Estimated by a model fitted to DFT

ML-hybrid DFT (HSE06) predicts that Li on B's site next to Ti on B's site in h-BN (P63/mmc) has a binding energy (positive if they attract) (between neutral defects) of 3.18 eV.

ML-hybrid DFT (HSE06) predicts that the complex formed by Cl substituting for Se and C substituting for W (Cl_Se–C_W) in 2H-WSe2 (P63/mmc) has a binding energy (positive if they attract) (C_W(0) + Cl_Se(+1) → C_W–Cl_Se(+1)) of 0.39 eV.

ML-predicted hybrid DFT (HSE06) gives the complex formed by a Co interstitial defect and Fe substituting for Al (Co_i–Fe_Al) in corundum (Al2O3) a binding energy (positive if they attract) (between neutral defects) of 3.67 eV.

ML-estimated hybrid DFT (HSE06) gives the complex formed by S substituting for N and Mo substituting for Al (S_N–Mo_Al) in AlN a binding energy (positive if they attract) (Mo_Al(-1) + S_N(+1) → Mo_Al–S_N(0)) of 1.37 eV.